{"formula": "tetragonal LaNbGa", "sg": "P4/nmm", "xc": "ML-DFT-r2SCAN", "root mean square (RMS) electron velocity on the Fermi surface [×10⁵ m/s]": 4.62}
{"formula": "hexagonal Ti₃CoPt₂Al₃", "sg": "P-62m", "xc": "ML-DFT-r2SCAN", "root mean square (RMS) electron velocity on the Fermi surface [×10⁵ m/s]": 3.08}